Compound & Functional & Remark & Young modulus [GPa] \\
\hline
amorphous S35Mg31Ga22Al12 oxide & ML-r2SCAN+rVV10 & a learned potential made the glass & 75 \\
non-crystalline Al–Se–S (37 at.% Al, 33 at.% Se and 30 at.% S) & ML-r2SCAN+rVV10 & a learned potential made the glass & 38 \\
non-crystalline SiCN (atomic ratio Si:C:N = 58:15:27, 2.580 g/cc) & ML-r2SCAN+rVV10 & a learned potential made the glass & 186 \\
amorphous Te60Ti35Cu5 oxide & ML-r2SCAN+rVV10 & a learned potential made the glass & 58 \\
non-crystalline In–Sb–Se (6 at.% In, 44 at.% Sb and 50 at.% Se) & ML-r2SCAN+rVV10 & a learned potential made the glass & 23 \\
amorphous Te76Sc24 oxide & ML-r2SCAN+rVV10 & a learned potential made the glass & 50 \\
amorphous Ga27Sb8S65 & ML-r2SCAN+rVV10 & a learned potential made the glass & 29 \\
amorphous Si77P13B10 oxide & ML-r2SCAN+rVV10 & a learned potential made the glass & 58 \\